Rough figures, taken from calculations and perturbed at random.

For a system consisting of a (31-40) grain boundary in Ru with O in hole 1, the approximate LDA (VASP, on a learned potential's structure, mesh ang: 32) per-defect segregation energy is about -1.93 eV.
Turning to a Σ = 11 (332) CSL boundary in copper with C inserted in void 1 and O in place of the loosely packed Cu atom, the approximate r2SCAN (Ansatz, on a learned potential's structure, mesh ang: 32) per-defect segregation energy amounts to -0.86 eV.
The approximate DFT-r2SCAN number for the per-defect segregation energy of a (21-30) grain boundary in Ru (structure 2) with a vacancy at the tight site is -0.91 eV.
For the per-defect segregation energy for the Cu Σ5(210) grain boundary with S at both interstitial site 1 and the loose substitutional site, the approximate r2SCAN (Ansatz, on a learned potential's structure, grain ang: 15, mesh ang: 32, relaxed ang: 10) value is -1.35 eV.
Density functional theory with approximate r2SCAN (VASP, on a learned potential's structure, coarse mesh) puts the per-defect segregation energy for a Σ9(221) boundary in copper with carbon atoms in interstices 2 and 3 and a third replacing the host atom at the spacious site at about -1.16 eV.
Based on approximate DFT-r2SCAN, the per-defect segregation energy for the Σ3(111) GB in Mo with a vacancy at its compressed site is estimated at -3.39 eV.
